Every entry in this file is a machine-learned estimate of what the listed functional would return, not a calculated or measured result. Some random noise has been added.

For AlN (P63mc) with substitutional C on the Al site sitting right next to one S atom in an interstitial position (remark: all defects neutral), the surrogate HSE06 defect-defect binding energy is 5.11 eV.
The neutral-state binding energy for Br substituting for Si directly beside substitutional Cl in Si (Fd-3m), according to surrogate HSE06, is 2.5 eV.
Checked the surrogate r2SCAN segregation energy for the Zr interstitial at the junction of amorphous SiO2 and Si(001) (remark: an idealized interface; a learned potential made the glass) and got 0.0 eV.
Based on surrogate HSE06, the neutral binding energy (referenced to the two isolated neutral defects, positive if pairing is favoured) for a defect pair in zinc-blende AlAs with Zn at a site normally held by Al next to F at a site normally held by As is estimated at 2.24 eV.
Evaluating the interfacial segregation energy (energy at the preferred interface site, taking the semiconductor interior as zero) for Be at a site normally held by Si at the interface that Si(001) forms with YIn3 (remark: an idealized interface) with surrogate r2SCAN gives -1.84 eV.
For the defect-defect binding energy of the nearest-neighbour pair of one Ba atom in place of a host Sr atom and the Cl_O substitutional defect in SrTiO3 (remark: all defects neutral), surrogate HSE06 yields 1.0 eV.
Q: What is the surrogate HSE06 defect binding energy (pair and separate parts all uncharged, positive means bound) for a defect pair in SiGe with a single Fe interstitial next to As at a site normally held by Si? A: 0.11 eV.
In this work, the defect-pair binding energy (all species neutral, positive for attraction) for the nearest-neighbour pair of one Ti atom in place of a host Cu atom and Nb at an interstitial site in cuprite Cu2O at the surrogate HSE06 level is about 0.72 eV.
The pair stabilization energy (energy saved by combining two neutral defects into a neutral complex) for one Co atom in place of a host Si atom immediately neighbouring the As_Ge substitutional defect in SiGe, ordered as zinc blende (the real alloy is random), according to surrogate HSE06, is 2.0 eV.
Property: sequential binding energy (energy with which the preformed neutral cluster holds one further neutral interstitial); system: the vacancy-centred Te3V cluster in Ge (Fd-3m) with S at an interstitial site attached; surrogate HSE06 value: 1.41 eV.
Evaluating the relaxed work of adhesion for the Ta(110)/Fe2P-type Pd2Si(10-11) stack with 10.6 atoms/nm² of H between the layers (remark: not checked against measurements) with surrogate r2SCAN gives 2.0 J/m².
